# Machine-learning estimates for real and hypothetical materials (not first-principles results)

Calculations on Li12O3Cl5 (space group P-62m) with ML-r²SCAN+rVV10 yield a bare plasma frequency ω_pl of 1.50 eV.